Surrogate-model predictions

4H-SiC (space group P63mc), S on C's site next to interstitial Fe
functional: ML-predicted HSE06 hybrid DFT
remark: shallow levels aren't counted
transition level above valence band (+3/+2): 0.74 eV